Compound; Space group; Theory; Interband ε2 at 1 eV
VRuAg2; P4/nmm; ML-r2SCAN; 49.5
Pd5Zn4Au; P4/mmm; ML-r2SCAN; 18.8
Rb2AgCu2Br6; C2/m; ML-r2SCAN+U+rVV10; 1.76
Sc5Cr2Fe3Si7; P63/mmc; ML-r2SCAN; 31.0
Y8CSe3Po3; P3m1; ML-r2SCAN; 18.6
BaSr3InCo4Sn8; Cmcm; ML-r2SCAN; 22.4
Ba2PtCu; Amm2; ML-r2SCAN+rVV10; 13.5
CaMg2CuSn; I4mm; ML-r2SCAN; 11.8
Zr3TaIr4; I4/mmm; ML-r2SCAN; 24.6
CaLa11Mg14In2Ga4; Pbam; ML-r2SCAN; 40.9
Ta12Ge3Te; Pmmm; ML-r2SCAN; 32.3
Hf3Au3Ga8; Immm; ML-r2SCAN; 43.3
Se4Cu5Ga; P-1; ML-r2SCAN; 4.38
AgIr3Ge7; R-3c; ML-r2SCAN; 25.6
Mg4Ga3Ag6Pd19; P63/mmc; ML-r2SCAN; 39.6
LaSb2Rh3; P6/mmm; ML-r2SCAN; 26.2